Surrogate-model predictions

[surrogate r²SCAN+rVV10] orthorhombic V6Si5(010)/hexagonal Ho(0001) interface: work per unit area to separate the interface into two free surfaces = 3.5 J/m^2
[surrogate r²SCAN+rVV10] tetragonal TiAl(110)/orthorhombic Rb2P3(111) interface (remark: this method failed a lab check: work of separation): work per unit area to separate the interface into two free surfaces = 1.36 J/m^2
[surrogate r²SCAN+rVV10] AlB2-type YSi2(11-20)/bcc Nb(110) interface: work per unit area to separate the interface into two free surfaces = 3.19 J/m^2
[surrogate r²SCAN+rVV10] cubic LaH2(110)/hexagonal MoC(10-10) interface: work per unit area to separate the interface into two free surfaces = 2.26 J/m^2
[surrogate r²SCAN+rVV10] L12 VIr3(111)/hexagonal Ti2GaC(0001) interface: work per unit area to separate the interface into two free surfaces = 5.75 J/m^2
[surrogate r²SCAN+rVV10] Pbcn V2C(010) on Fm-3m Pt(110): work per unit area to separate the interface into two free surfaces = 5.45 J/m^2
[surrogate r²SCAN+rVV10] Ibam V6Si5(011) on Im-3m K(110): work per unit area to separate the interface into two free surfaces = 0.94 J/m^2
[surrogate r²SCAN+rVV10] Im-3m Mo(110) on R-3m KErTe2(10-14) (remark: this method failed a lab check: work of separation): work per unit area to separate the interface into two free surfaces = 1.6 J/m^2
[surrogate r²SCAN+rVV10] hexagonal MoN(10-10)/tetragonal Cu2ZnSnSe4(001) interface (remark: this method failed a lab check: work of separation): work per unit area to separate the interface into two free surfaces = 1.57 J/m^2
[surrogate r²SCAN+rVV10] hexagonal Co(0001)/rhombohedral KLaO2(0001) interface (remark: this method failed a lab check: work of separation): work per unit area to separate the interface into two free surfaces = 0.6 J/m^2
[surrogate r²SCAN+rVV10] trigonal Ta2C(01-11)/cubic VH2(111) interface: work per unit area to separate the interface into two free surfaces = 3.1 J/m^2
[surrogate r²SCAN+rVV10] tetragonal CoSn2(100)/bcc Ta(110) interface: work per unit area to separate the interface into two free surfaces = 2.81 J/m^2
[surrogate r²SCAN+rVV10] Pnma SrHfO3(010) on R-3m NaInSe2(10-14): work per unit area to separate the interface into two free surfaces = 1.07 J/m^2
[surrogate r²SCAN+rVV10] cubic BaMoO3(110)/cubic TiW(111) [bcc (111)] interface: work per unit area to separate the interface into two free surfaces = 3.3 J/m^2
[surrogate r²SCAN+rVV10] bcc Nb(110)/orthorhombic Zr3AlN(021) interface: work per unit area to separate the interface into two free surfaces = 4.03 J/m^2
[surrogate r²SCAN+rVV10] orthorhombic Cu2SnTe3(010)/hexagonal InGaO3(0001) interface (remark: this method failed a lab check: work of separation): work per unit area to separate the interface into two free surfaces = 0.79 J/m^2
[surrogate r²SCAN+rVV10] hexagonal Nb3Se4(10-10)/cubic Ca3BiN(110) interface (remark: this method failed a lab check: work of separation): work per unit area to separate the interface into two free surfaces = 0.99 J/m^2
[surrogate r²SCAN+rVV10] tetragonal NbPd3(101)/hexagonal Zr(0001) interface: work per unit area to separate the interface into two free surfaces = 4.2 J/m^2
[surrogate r²SCAN+rVV10] Ir(111) deposited on SnO(001) (remark: this method failed a lab check: a work of adhesion's change between two substrates): reversible work per unit area to separate the interface into two free surfaces = 1.91 J/m^2
[surrogate r²SCAN+rVV10] hexagonal Ru7B3(11-20)/PbFCl-type BaHBr(001) interface (remark: this method failed a lab check: work of separation): work per unit area to separate the interface into two free surfaces = 0.85 J/m^2
[surrogate r²SCAN+rVV10] hexagonal Zr(10-10)/delafossite PtCoO2(01-12) interface: work per unit area to separate the interface into two free surfaces = 4.36 J/m^2
[surrogate r²SCAN+rVV10] hexagonal SrPd5(11-21)/trigonal Ta2C(0001) interface: work per unit area to separate the interface into two free surfaces = 4.36 J/m^2
[surrogate r²SCAN+rVV10] monoclinic TaAs2(10-1)/fcc Au(111) interface: work per unit area to separate the interface into two free surfaces = 1.41 J/m^2
[surrogate r²SCAN+rVV10] orthorhombic V3B4(112)/hexagonal AuSn(10-11) interface: work per unit area to separate the interface into two free surfaces = 2.29 J/m^2
[surrogate r²SCAN+rVV10] Hf(0001) deposited on C54-structured TiSi2(010) (remark: this method has passed no lab check, and failed one on pairs that react): reversible work per unit area to separate the interface into two free surfaces = 3.98 J/m^2
[surrogate r²SCAN+rVV10] P4/mmm TaRu(101) on R-3m Bi2Te3(0001) (remark: this method failed a lab check: work of separation): work per unit area to separate the interface into two free surfaces = 1.94 J/m^2
[surrogate r²SCAN+rVV10] CrB-type NiB(010)/hexagonal NaO(10-10) interface (remark: this method failed a lab check: work of separation): work per unit area to separate the interface into two free surfaces = 1.27 J/m^2
[surrogate r²SCAN+rVV10] F-43m BAs(111)A on Pbcn AlTaO4(001): work per unit area to separate the interface into two free surfaces = 1.59 J/m^2
[surrogate r²SCAN+rVV10] bcc Mo(110)/monoclinic NbTe2(20-1) interface: work per unit area to separate the interface into two free surfaces = 2 J/m^2
[surrogate r²SCAN+rVV10] cubic ScPt3(110)/tetragonal SrNb4O6(001) interface: work per unit area to separate the interface into two free surfaces = 1.94 J/m^2
[surrogate r²SCAN+rVV10] Ir(111) deposited on MgAl2O4(001) (remark: this method failed a lab check: a work of adhesion's change between two substrates): reversible work per unit area to separate the interface into two free surfaces = 0.9 J/m^2
[surrogate r²SCAN+rVV10] hexagonal WC(10-10)/PbFCl-type LaSF(001) interface (remark: this method failed a lab check: work of separation): work per unit area to separate the interface into two free surfaces = 1.28 J/m^2